# Learned estimates of DFT results for real and hypothetical materials (not simulated directly)

Compound	Symmetry	System	Theory	Remark	Result
In2AsSe	P-3m1, no. 164	neutral Se-site vacancy (V_Se), Se-rich	ML-r2SCAN+rVV10	-	E_f 2.8 eV
amorphous GaGeSeS (atomic ratio Ga:Ge:Se:S = 13:10:11:66)	-	-	ML-r2SCAN+rVV10	a learned potential made the glass	elastic modulus (E) 17 GPa
(11-22) Al5Sr5Sb surface	P-6m2, no. 187	-	ML-DFT-r2SCAN	-	work function φ 2.8 eV
(001) Mg2GdCa surface	P4/mmm, no. 123	-	ML-DFT-r2SCAN	-	work function φ 2.8 eV
amorphous Hf–Si–Zr–O (25 at.% Hf, 5 at.% Si, 3.3 at.% Zr and 66.7 at.% O)	-	-	ML-r2SCAN+rVV10	a learned potential made the glass	formation energy relative to the pure elements -3.6 eV atom⁻¹
(001) AcNaSe2 surface	I41/amd, no. 141	-	ML-RPBE	-	RPBE ΔE_ads(*C) 4.7 eV
(011) CdLuRbTe3 surface	Cmcm, no. 63	-	ML-r2SCAN+rVV10	-	E_surf 0.4 J/m²
LaAl0.75Sc0.25O3/AgTa0.5Nb0.5O3 on La0.5Y0.5Al0.5Sc0.5O3(001)	-	-	an ML model of a dielectric-dependent hybrid with spin–orbit coupling	this method failed a lab check	valence-band offset (first layer minus the second layer) -0.8 eV